Approximate values from a learned model for possibly hypothetical materials (not calculations):

When amorphous Si60In32Ba8 oxynitride with 10% N is calculated with ML-r2SCAN (remark: a learned potential made the glass), the formation energy is -2.52 eV/atom.

We ran ML-HSE06 on ZnLi4Ge2O7 (space group Cc, #9) and found that its estimated band gap is 5.09 eV.